Machine-learned estimates follow: all values approximate what the named method would give, and none is a calculation or measurement. Some random noise has been added.

Checked the estimated HSE06 pair binding strength (energy by which the neutral pair lies below its separate neutral constituents) for the first-neighbour pair formed by Hf at an interstitial site and a substitutional N atom in Ge and got 2.6 eV.
System: the nearest-neighbour pair of the O_Ge substitutional defect and Mn at a site normally held by Ge in SiGe; functional: estimated HSE06; neutral-state binding energy: about 1.1 eV.
Here the defect-pair binding energy for Pd at an interstitial site next to Sr substituting for Ge in Ge (remark: all defects neutral) is given by estimated HSE06 as about 2.1 eV.
Applied to one Pd atom in place of a host Si atom immediately neighbouring Hf at an interstitial site in Si (Fd-3m), estimated HSE06 gives the binding energy (cost of moving the two defects far apart, all species neutral) as 2.2 eV.
The table lists the estimated HSE06 incremental binding energy (separate cluster and interstitial minus the combined complex, all neutral) for Si (Fd-3m) containing a single S interstitial attached to a complex of one vacancy and one Ge on adjoining lattice sites as 5.01 eV.
When Mo at an interstitial site added to a dopant-vacancy complex of composition Te2V in germanium (remark: all defects neutral) is treated with estimated HSE06, the binding energy of the added interstitial is 2.07 eV.
For the 1NN complex of a single Ta interstitial with the Sn_Ge substitutional defect in SiGe, the neutral complex binding energy expected from estimated HSE06 is 0.40 eV.
For the complex binding energy (sum of the two neutral formation energies minus that of the neutral pair) for a complex of H on the Si sublattice and Nb at a site normally held by Si at nearest-neighbour separation in SiGe (F-43m), the estimated HSE06 value is 2.0 eV.
Estimated HSE06 | one Cd atom in place of a host Ge atom in the first coordination shell of Pt at an interstitial site in SiGe, ordered as zinc blende (the real alloy is random) | pair binding energy (neutral charge states, negative if unbound) | 1.66 eV
Estimated HSE06 puts the stepwise interstitial binding energy for interstitial H bound to the vacancy-dopant cluster Mg3V in Ge (remark: all defects neutral) at 2.13 eV.
Q: What is the estimated HSE06 neutral complex binding energy for SiGe, ordered as zinc blende (the real alloy is random) containing an interstitial Ru atom and the Au-on-Ge substitution as nearest neighbours? A: about 1.66 eV.
Estimated HSE06 predicts the binding energy (separated minus paired, all defects neutral) for silicon with interstitial vanadium sitting right next to one F atom in an interstitial position to be about 0.8 eV.
For a single S interstitial held at a single Zn4V defect in silicon, we find the estimated HSE06 neutral-interstitial binding energy to be 5.0 eV.
For the W-on-Ge substitution and the Ag-on-Ge substitution in adjacent positions in the SiGe (F-43m) lattice, we find the estimated HSE06 defect-pair binding energy (all species neutral, positive for attraction) to be 0.4 eV.
Going by estimated HSE06, the trap binding energy (last interstitial only, all species neutral, positive if trapped) for a monovacancy with four S substituted in its first shell in germanium after capturing a single H interstitial should be about 1.8 eV.
Estimated HSE06 puts the defect binding energy (pair and separate parts all uncharged, positive means bound) for germanium containing Sr occupying one Ge site and the W interstitial as nearest neighbours at 2.4 eV.
The entry for the first-neighbour pair formed by interstitial Zn and Fe substituting for Si in SiGe, ordered as zinc blende (the real alloy is random) records the estimated HSE06 defect binding energy (pair and separate parts all uncharged, positive means bound) as 2.1 eV.
Using estimated HSE06, we find that the interstitial binding energy (relative to the existing neutral cluster and a distant neutral interstitial, positive if bound) for the complex formed when an interstitial H atom joins a cluster of four Al substituted next to a vacancy in silicon is 1.59 eV.
